To the reader: each result here is what a machine-learned model estimates the named functional would give, not a calculation or measurement. Some random noise has been added.

For the overall binding energy of the SeS3V cluster in α-germanium (remark: all defects neutral), surrogate HSE06 hybrid DFT yields about 8.66 eV.
The table lists the surrogate HSE06 hybrid DFT binding energy (positive if they attract) (between neutral defects) for a pair made of a germanium vacancy and the chlorine interstitial in diamond-cubic germanium (Fd-3m) as about 2.3 eV.
The stepwise interstitial binding energy obtained with surrogate HSE06 hybrid DFT for a vacancy decorated with two Se on adjacent substitutional sites in α-germanium after capturing a single nickel interstitial (remark: all defects neutral) is 2.9 eV.
System: a platinum–platinum defect pair (PtGe–PtGe) in germanium; functional: surrogate HSE06 hybrid DFT; E_bind (energy cost of separating the pair) for neutral defects: 0.40 eV.
Property: total complex binding energy (summed formation energies of the neutral constituents minus that of the neutral cluster); system: a cluster of one P and two B substituted next to a vacancy in diamond-cubic Ge; surrogate HSE06 hybrid DFT value: about 1.6 eV.
System: Cd on Ge's site next to Pd on Ge's site in diamond-cubic Ge (Fd-3m); functional: surrogate HSE06 hybrid DFT; binding energy of the complex (neutral pair from neutral constituents, positive means attraction): 1.10 eV.
In surrogate HSE06 hybrid DFT, the neutral-interstitial binding energy associated with a single tantalum interstitial held at the Be2V complex in α-Ge is 3.04 eV.
Next is Cr on Si's site next to Na on Si's site in diamond cubic Si (Fd-3m), where surrogate HSE06 hybrid DFT puts the binding energy Eb (energy released on pairing) for neutral defects at about 1.3 eV.
When the B–As complex (B(i)–As(Si)) in zinc-blende Si0.5Ge0.5 (F-43m, atomically ordered alloy) is treated with surrogate HSE06 hybrid DFT, the binding energy (positive if they attract) (between neutral defects) is 1.2 eV.
For B on Ge's site next to interstitial F in diamond-cubic Ge (Fd-3m), the binding energy (positive if they attract) (between neutral defects) at the surrogate HSE06 hybrid DFT level of theory is about 0.87 eV.
Our surrogate HSE06 hybrid DFT estimate of the binding energy (positive if they attract) (between neutral defects) for B_Ge-Nbᵢ in zincblende Si₀.₅Ge₀.₅ (F-43m, an ordered alloy) is 1.12 eV.
